Neural-network predictions (not first-principles results).

compound  symmetry  case  functional  remark  result
amorphous As–Sb–Te–S (46 at.% As, 4 at.% Sb, 35 at.% Te and 15 at.% S)  -  -  an ML model of a learned potential  -  ρ_mass 4.9 g/cm³
cubic Zn₁₆Te₁₅  I4̄3m, no. 217  -  ML-HSE06  -  estimated E_g 2.1 eV
ZrC on Si(111)  -  -  ML-r2SCAN  -  specific interface energy γ_i 0.8 J m⁻²
monoclinic GdRh₃O₆  P2₁/c, no. 14  -  ML-HSE06, on the structure from r²SCAN  -  high-frequency dielectric constant (HSE06) 7.3
hexagonal Bi₃AlSe₆  P6₃, no. 173  neutral v(Se) defect, Se-rich  ML-r²SCAN+rVV10  -  energy of formation 1.8 eV
Ge solute in hcp Co at 450 K  -  -  ML-r2SCAN  -  segregation free energy at grain boundaries (ΔF_seg) -0.3 eV
amorphous Ge34Sb21Te45  -  -  ML-HSE06  a learned potential made the glass  estimated E_gap (excl. tail states) 1.2 eV
Hf3Se2S4  P3m1  -  ML-HSE06  -  estimated E_g 1.4 eV
rhombohedral KTmTe₂  R3̄m, no. 166  (011̄2)-oriented surface, from the bulk band edges  ML-r²SCAN+rVV10  4f levels left out  ionization potential 4.7 eV
Cr2(PO4)F  P21/c  -  ML-r²SCAN+U and HSE06  -  ion-clamped dielectric constant 3.1
CaCo2Rh5  Fmm2  -  ML-r2SCAN  -  shear elastic modulus 66 GPa
CaMo3(BO3)4  C2  -  ML-r²SCAN+U  -  m_e* 8 m₀